Machine-learning estimates, not calculations

crystal & space group & system & theory & remark & result \\
\hline
wurtzite ZnO & - & vacancy-assisted diffusion of substitutional arsenic on oxygen sites, singly positive & surrogate DFT (r2SCAN) & - & migration barrier 1.91 eV \\
InGaZnO4 & P2/m, No. 10 & gallium antisite on the zinc site next to arsenic substituting for indium, ordered alloy structure & ML-predicted hybrid DFT (HSE06) & shallow levels aren't counted & transition level (3+/+) above Ev 2.17 eV \\
rutile GeO2 & - & boron diffusing interstitially, triply positive & ML-estimated hybrid DFT (HSE06) & - & migration barrier 0.99 eV \\
β-Si3N4 & - & antimony substituting for silicon next to oxygen substituting for nitrogen & ML-predicted hybrid DFT (HSE06) & shallow levels aren't counted & transition level (0/2-) below Ec 1.42 eV \\
zircon-type HfSiO4 & - & phosphorus substituting for silicon next to indium substituting for silicon & estimated hybrid DFT (HSE06) & - & Eb for neutral defects (positive if bound) 6.28 eV \\
polar orthorhombic HfO2 & - & arsenic diffusing interstitially, singly positive & ML-estimated DFT (r2SCAN) & - & migration barrier 1.41 eV \\
monoclinic ZrO2 & P21/c & interstitial Cl next to interstitial Na & ML-hybrid DFT (HSE06) & - & Eb for (Cl_i-Na_i)[3+] formed from Cl_i[2+] + Na_i[+] (positive if bound) -0.08 eV \\
4H-SiC & - & manganese diffusing interstitially, triply positive & estimated DFT (r2SCAN) & - & migration barrier 2.72 eV \\